ML-r2SCAN+rVV10 gives C32H20Cl4Cu2N2O8 (C2/m) a mean electron effective mass of 11.7 m_e.
ML-r2SCAN+rVV10 predicts that a cubic InP(110)/orthorhombic inverse perovskite Sr3SiO(010) stack (remark: this method failed a lab check) has a work of separation of 1.35 J/m².
ML-r2SCAN gives RhSb on top of ZrO2, with 7 interfacial O atoms per nm² (remark: a learned potential made the glass) a unrelaxed work of separation of 2.21 J/m².
ML-HSE06 predicts that the MgNi2O4(011) surface (Imma) (from the bulk band edges) has an ionization energy of 5.56 eV.
ML-HSE06 predicts that the O self-interstitial (O(i)) in CaZnOTe (P63mc) (remark: further charges may be stable) has a transition level above valence band (+1/0) of 0.15 eV.
ML-r2SCAN+rVV10 gives a cubic TaC(100)/cubic CaF2(111) stack (remark: this method failed a lab check) a work of separation of 0.70 J/m².
ML-r2SCAN gives La2F2Te (C2/c) a static dielectric constant of 18.7.
ML-HSE06 with spin–orbit coupling gives the GaAs0.375P0.625–Al0.75Ga0.25As0.875P0.125 heterointerface, (001) orientation, at the in-plane lattice constant of GaP (remark: this method failed a lab check) an electron barrier from the first layer into the second of -0.42 eV.
ML-r2SCAN+U predicts that Sr2PdSnO6 (P21/c) has a hole mass of 2.78 m_e.
ML-r2SCAN predicts that the strontium orthoborate(01-12) surface (R-3c) (from the bulk band edges) has an ionization energy of 5.24 eV.
ML-r2SCAN gives Zr3La on amorphous HfSiO4 with 2 O/nm² between them (remark: a learned potential made the glass; this method failed a lab check) an effective work function of 3.75 eV.
ML-r2SCAN+U and HSE06 gives Y3Ge2Bi9O21 (P2/c) a static dielectric constant of 27.7.
an ML model of the study of a defect (r2SCAN+rVV10, against HSE06's band edges) gives H in an interstitial position (H(i)) in Ag2MgGeTe4 (I-42m) (remark: further charges may be stable) a defect's formation energy in mid-gap, under the growth that favours it of 1.61 eV.
ML-HSE06 with spin–orbit coupling gives the InAs0.6875P0.3125–In0.9375Al0.0625As heterointerface, (001) orientation, at the in-plane lattice constant of InP (remark: this method failed a lab check) an electron barrier from the first layer into the second of -0.06 eV.
ML-r2SCAN gives silicon dissolved at low concentration in iridium (Fm-3m) a heat of solution from its element of -0.43 eV.
ML-r2SCAN+rVV10 gives melt-quenched amorphous Ge40Si14Te34S12 (remark: a learned potential made the glass) a Young's modulus of 32.9 GPa.
ML-r2SCAN+rVV10 gives melt-quenched amorphous 49.5HfO2–40.7SiO2–9.9Sc2O3 (mol%) (remark: a learned potential made the glass) a Young's modulus of 108 GPa.
ML-r2SCAN+U predicts that Ba2CoGaO5 (P21) has a bulk modulus of 76 GPa.
ML-r2SCAN gives a (1-11) slab of AgVMoO5(TeO3) (P-1) a surface energy of 0.33 J/m2.
ML-r2SCAN+rVV10 with HSE06 band edges gives cubic YZn(110) on top of monoclinic Cu2SiS3(010) (remark: this method failed a lab check) an electron barrier of 1.08 eV.
ML-RPBE gives the Ti2CoB2(332) surface (I4/mcm) an adsorption energy of N by RPBE of -2.00 eV.
ML-r2SCAN+rVV10 gives amorphous Ge40Si19Se41 (remark: a learned potential made the glass) a formation energy of -0.09 eV/atom.
ML-r2SCAN gives YNbSi2Ru2 (Fmm2) a plasma frequency of 2.67 eV.
ML-r2SCAN gives MoFe2Ir (Cmmm) a formation energy of -0.03 eV/atom.